Surrogate-model predictions

P6₃/mmc MgMoN₂ (0001)/Pnma LaInO₃ (110) was studied in ML-predicted r²SCAN+rVV10, where its work of separation equals 2.89 J/m².
Within ML-predicted r²SCAN+rVV10, Fm-3m Co(111) on Pm-3m BaSnO3(100) (remark: this method failed a lab check: work of separation) is found to have a work of separation of 1.81 J/m².
Within ML-predicted r²SCAN+rVV10, Immm V₃B₄ (001)/I4/mmm TiAl₃ (001) is found to have a work of separation of 4.21 J/m².
P4₂/mnm RuO₂ (100)/R-3m LiCoO₂ (0001) was studied in ML-predicted r²SCAN+rVV10 (remark: this method failed a lab check: work of separation), where its work of separation equals 1.14 J/m².
R-3m KDyS₂ (0001)/P-3m1 CaO₂H₂ (0001) was studied in ML-predicted r²SCAN+rVV10, where its work of separation equals 0.27 J/m².
Pbcn V₂C (010)/I4/mcm Hf₂Ge (211) was studied in ML-predicted r²SCAN+rVV10, where its work of separation equals 4.23 J/m².
P4/nmm SrTiN₂ (001)/I-42d MgGeP₂ (100) was studied in ML-predicted r²SCAN+rVV10, where its work of separation equals 0.96 J/m².
P4/mmm MnGa (001)/P4/mmm FeNi (101) was studied in ML-predicted r²SCAN+rVV10, where its work of separation equals 4.08 J/m².
Pm-3m TbZn (110)/Pnma PdSi (111) was studied in ML-predicted r²SCAN+rVV10, where its work of separation equals 2.82 J/m².
Pm-3m LuPd (100)/Pm-3m ScPt (111) was studied in ML-predicted r²SCAN+rVV10, where its work of separation equals 3.38 J/m².
I4/mmm TaNi₂ (001)/P-6m2 WN (0001) was studied in ML-predicted r²SCAN+rVV10, where its work of separation equals 5.73 J/m².
Within ML-predicted r²SCAN+rVV10, P-3m1 PdTe₂ (0001)/Pnma SrY₂O₄ (001) (remark: this method failed a lab check: work of separation) is found to have a work of separation of 0.61 J/m².